ML-r2SCAN+rVV10 predicts that amorphous Zn20.4Sn12.5Ga8.7O58.4 (remark: a learned potential made the glass) has a density of 5.94 g/cc.
ML-DFT-r2SCAN gives Cs3KCd2F9 (P-3m1, No. 164) an estimated band-gap energy of 0.00 eV.
ML-r2SCAN+rVV10 with HSE06 band edges gives a La-for-Cd substitution (La_{Cd}) in Cd4Se3S (Pmn2_1, No. 31) (at the chemical potential limit most favorable to the defect) (remark: further charges may be stable) a defect formation energy at mid-gap of 0.63 eV.
ML-DFT-r2SCAN gives the gold–palladium anti-site defect pair in Ba6PdAgAu2 (R3, No. 146) (charge: 0) a ΔE for site exchange of a nearby atom pair of -0.11 eV.
ML-DFT-r2SCAN gives a neutral vacant Cu site (Va_{Cu}) in Cu6Se (P-1, No. 2) (Cu-rich) a formation enthalpy of 0.04 eV.
ML-r2SCAN+U predicts that the (131) face of lead molybdenum oxide (Cmmm, No. 65) (from the bulk band edges) has an IP of 6.07 eV.
ML-r2SCAN+rVV10 predicts that Ga3Se2 (R3m, No. 160) has a bulk elastic modulus of 34.6 GPa.
ML-r2SCAN+rVV10 with HSE06 band edges gives Pt(001)/pseudobrookite-type Ta3N5(011) a Φ_Bn of 0.59 eV.
ML-DFT-r2SCAN predicts that an amorphous SiO2/HfO2 stack with an oxide layer whose cations are 75% aluminum and 25% barium (remark: a learned potential made the glass; this method failed a lab check; the HfO2 is largely crystalline) has a ΔV_th of -0.402 V.
ML-DFT-r2SCAN predicts that Tm6In3Co2Au15 (R-3) (remark: 4f levels left out) has an estimated band-gap energy of 0.00 eV.
ML-r2SCAN with hybrid band edges gives the GaN–amorphous Ho0.6Nd0.4O1.09N0.27 interface (remark: a learned potential made the glass; this method failed a lab check; 4f levels left out) a CBO (Ho0.6Nd0.4O1.09N0.27 relative to GaN) of 1.00 eV.
ML-r2SCAN+rVV10 gives amorphous Bi82La10Nb8 oxide (remark: a learned potential made the glass) an E_form of -1.70 eV atom⁻¹.
ML-DFT-r2SCAN gives Ti4AsN2S (P-6m2, No. 187) a bulk elastic modulus of 195 GPa.
ML-DFT-r2SCAN gives the (0001) face of Li9Ta4Sn5 (P-3m1, No. 164) an electron work function of 2.87 eV.
ML-r2SCAN+rVV10 predicts that amorphous Sn16.5Zn10.3Zr9.9O63.2 (remark: a learned potential made the glass) has an E_form of -2.27 eV atom⁻¹.
ML-DFT-HSE06 gives a Cu-for-As substitution (Cu_{As}) in K3AlAs2 (P-1, No. 2) (remark: further charges may be stable) a (1+/0) donor level above the valence band of 0.26 eV.
ML-DFT-r2SCAN predicts that Ag2Hg2TiO5 (C2, No. 5) has an estimated band-gap energy of 1.07 eV.
ML-DFT-r2SCAN gives CuNi2GeMo10 (R3m, No. 160) a Drude plasma energy ħΩ_p of 3.40 eV.
ML-PBEsol with spin–orbit coupling gives K8Bi3 (R-3m, No. 166) a room-temperature resistivity of 99 μΩ·cm.
ML-DFT-r2SCAN predicts that Mg2Ir2In (P4/mbm) has a Drude plasma energy ħΩ_p of 4.00 eV.
ML-DFT-HSE06 gives a Ni-for-Ge substitution (Ni_{Ge}) in gamma-Sr2GeSe4 (remark: further charges may be stable) a (1+/0) donor level above the valence band of 0.35 eV.
ML-DFT-HSE06 gives GaB3C3 (R-3c, No. 167) an estimated band-gap energy of 1.27 eV.
ML-r2SCAN with HSE06's shift gives amorphous Te13.7Sn8.3Pb8.3Zr5.8O63.9 (remark: a learned potential made the glass; this method failed a lab check) an estimated optical band gap (Tauc) of 3.54 eV.
ML-r2SCAN+rVV10 predicts that the (010) face of CsLuZnTe3 (Cmcm, No. 63) has a surface formation energy of 0.30 J m⁻².